Estimates for ideal, clean interfaces

ML-estimated r2SCAN+rVV10 predicts that Pm-3m Sc3InN(100) on Fd-3m Si(100) (remark: this method failed a lab check: work of separation) has a W_sep of 2.54 J m-2.
ML-estimated r2SCAN+rVV10 gives TiAl(101) [P4/mmm] on a LaAlO₃(112̄0) [R3̄c] substrate (remark: this method failed a lab check: work of separation) a W_sep of 1.78 J m-2.
ML-estimated r2SCAN+rVV10 gives RuO₂(101) [P4₂/mnm] on a Ta(111) [Im3̄m] substrate a W_sep of 5.49 J m-2.
ML-estimated r2SCAN+rVV10 gives P21/c Co2Al9(001) on I-42m Ag2ZnSnS4(001) (remark: this method failed a lab check: work of separation) a W_sep of 1.35 J m-2.
ML-estimated r2SCAN+rVV10 gives Ga(010) on CaF2(111) (fluorite structure) (remark: this method failed a lab check: a work of adhesion's change between two substrates) a W_sep of 0.31 J m-2.
ML-estimated r2SCAN+rVV10 gives P-6m2 TaN(10-10) on Im-3m Fe(110) a W_sep of 3.34 J m-2.
ML-estimated r2SCAN+rVV10 gives the Cd(0001)/C40-structured TaSi₂(101̄1) interface (remark: this method has passed no lab check, and failed one on pairs that react) a W_sep of 1.58 J m-2.
ML-estimated r2SCAN+rVV10 gives Hf₅Si₃(101̄0) [P6₃/mcm] on a HfW₂(110) [Fd3̄m] substrate a W_sep of 6.32 J m-2.
ML-estimated r2SCAN+rVV10 predicts that Cmcm VB(010) on F-43m ZnSe(110) (remark: this method failed a lab check: work of separation) has a W_sep of 2.27 J m-2.
ML-estimated r2SCAN+rVV10 gives WSe₂(0001) [P6₃/mmc] on a K₂PtCl₆(111) [Fm3̄m] substrate a W_sep of 0.28 J m-2.
ML-estimated r2SCAN+rVV10 predicts that P63/mmc Ti2AlC(0001) on P4/nmm TaMoN(001) has a W_sep of 3.43 J m-2.
ML-estimated r2SCAN+rVV10 predicts that V₅Si₃(110) [I4/mcm] on a Tc(0001) [P6₃/mmc] substrate has a W_sep of 5.31 J m-2.
ML-estimated r2SCAN+rVV10 gives P63/mmc Tl(0001) on Pnnm FeAs2(101) (remark: this method failed a lab check: work of separation) a W_sep of 1.24 J m-2.
ML-estimated r2SCAN+rVV10 predicts that Fm-3m Ca(111) on P-3m1 La2O3(0001) (remark: this method failed a lab check: work of separation) has a W_sep of 1.36 J m-2.
ML-estimated r2SCAN+rVV10 gives P63/mmc Ti(0001) on Fm-3m BaS(100) (remark: this method failed a lab check: work of separation) a W_sep of 1.33 J m-2.
ML-estimated r2SCAN+rVV10 predicts that P21/m TiS3(001) on R-3m NaTlO2(10-14) has a W_sep of 0.32 J m-2.
ML-estimated r2SCAN+rVV10 predicts that Co₂FeAl(100) [Fm3̄m] on a SrNb₂O₆(011) [P2₁/c] substrate (remark: this method failed a lab check: work of separation) has a W_sep of 0.92 J m-2.
ML-estimated r2SCAN+rVV10 gives Th(111) [Fm3̄m] on a RuAl(100) [Pm3̄m] substrate a W_sep of 5.44 J m-2.
ML-estimated r2SCAN+rVV10 predicts that Sn(100) [I4₁/amd] on a LaRh(001) [Cmcm] substrate has a W_sep of 2.12 J m-2.
ML-estimated r2SCAN+rVV10 predicts that Cu₂ZnSiS₄(010) [Pmn2₁] on a Li₂PdO₂(001) [Immm] substrate has a W_sep of 0.41 J m-2.
ML-estimated r2SCAN+rVV10 gives Co₂FeAl(111) [Fm3̄m] on an YGa₂(0001) [P6/mmm] substrate a W_sep of 4.12 J m-2.
ML-estimated r2SCAN+rVV10 gives the Re(0001)/zircon-structured ZrSiO₄(100) interface (remark: this method failed a lab check: a work of adhesion's change between two substrates) a W_sep of 1.03 J m-2.
ML-estimated r2SCAN+rVV10 gives LaRu₂(100) [Fd3̄m] on an Ir₂Si(001) [Pnma] substrate a W_sep of 3.76 J m-2.
ML-estimated r2SCAN+rVV10 predicts that I4/m Zr5Te4(100) on P63/mmc Ti(10-11) has a W_sep of 1.85 J m-2.